Properties predicted by machine learning for known or invented materials.

When a (310)-oriented surface of Ruddlesden-Popper Ca₃O₇Ti₂ (from the bulk band edges) is calculated with ML-HSE06 hybrid DFT, the IP is 6.63 eV. When a (010)-oriented surface of CaHf₂O₅ (space group Cmcm) (from the bulk band edges) is calculated with ML-HSE06 hybrid DFT, the IP is 7.58 eV. We ran ML-r2SCAN+rVV10 on a (010)-oriented surface of Bi₂GeS₄ (space group Pbam) (from the bulk band edges) and found that its IP is 5.18 eV. We ran ML-HSE06 hybrid DFT on a (101)-oriented surface of BaBi₂O₅Zn (space group I4/mcm) (from the bulk band edges) and found that its IP is 5.45 eV. We ran ML-HSE06 hybrid DFT on a (101)-oriented surface of K₂SiTe₄Zn (space group C2/c) (from the bulk band edges) and found that its IP is 4.74 eV. We ran ML-r2SCAN meta-GGA on the (001) surface of PbSeO4 (space group P21/c) (from the bulk band edges) and found that its IP is 7.94 eV. When a (001)-oriented surface of Ac₄Mg₃O₂₄P₆ (space group P1̄) (from the bulk band edges) is calculated with ML-HSE06 hybrid DFT, the IP is 7.69 eV. When a (112̄3)-oriented surface of B₆Ca₇IrO₁₈ (space group R3̄) (from the bulk band edges) is calculated with ML-r2SCAN meta-GGA, the IP is 4.82 eV. When a (010)-oriented surface of Ac₂O₁₀SrTe₂ (space group P1̄) (from the bulk band edges) is calculated with ML-HSE06 hybrid DFT, the IP is 6.89 eV. When a (001)-oriented surface of Bi₃ScSr₃ (space group P2₁/c) (from the bulk band edges) is calculated with ML-HSE06 hybrid DFT, the IP is 3.61 eV. We ran ML-HSE06 hybrid DFT on a (010)-oriented surface of C₂CaO₆Sn (space group Pbca) (from the bulk band edges) and found that its IP is 7.07 eV. When the (201) surface of LuS2 (space group Pnma) (from the bulk band edges) is calculated with ML-r2SCAN meta-GGA, the IP is 5.26 eV. When the (101) surface of BiAuO2 (space group I41/a) (from the bulk band edges) is calculated with ML-r2SCAN meta-GGA, the IP is 4.52 eV. We ran ML-HSE06 hybrid DFT on a (2̄12)-oriented surface of Br₃Li₆N (space group P1̄) (from the bulk band edges) and found that its IP is 5.05 eV. We ran ML-HSE06 hybrid DFT on a (001)-oriented surface of BHNa₂Se₂ (space group Pnma) (from the bulk band edges) and found that its IP is 5.34 eV. When a (011̄2)-oriented surface of Cl₁₈LuTa₆ (space group R3̄) (from the bulk band edges) is calculated with ML-HSE06 hybrid DFT, the IP is 5.48 eV. We ran ML-HSE06 hybrid DFT on the (31-1) surface of Sr4TeS3 (space group C2/m) (from the bulk band edges) and found that its IP is 4.69 eV. When the (011) surface of ErScSeS2 (space group Pnma) (from the bulk band edges) is calculated with ML-r2SCAN+rVV10 (remark: 4f levels left out), the IP is 5.99 eV. We ran ML-r2SCAN meta-GGA on a (0001)-oriented surface of Ba₁₀O₂₄SeTa₆ (space group P3̄) (from the bulk band edges) and found that its IP is 3.82 eV. When the (121) surface of LaInO3 (space group Pnma) (from the bulk band edges) is calculated with ML-r2SCAN meta-GGA, the IP is 6.34 eV. We ran ML-r2SCAN+U on a (100)-oriented surface of FeKMo₂O₈ (space group C2/c) (from the bulk band edges) and found that its IP is 7.88 eV. We ran ML-r2SCAN+U on a (011̄8)-oriented surface of Ba₂CuO₄ (space group R3m) (from the bulk band edges) and found that its IP is 4.42 eV. We ran ML-HSE06 hybrid DFT on a (101)-oriented surface of Cl₆K₄V (space group P4/mnc) (from the bulk band edges) and found that its IP is 4.92 eV. When a (101̄1)-oriented surface of O₁₂WY₆ (space group R3̄) (from the bulk band edges) is calculated with ML-r2SCAN meta-GGA, the IP is 6.47 eV.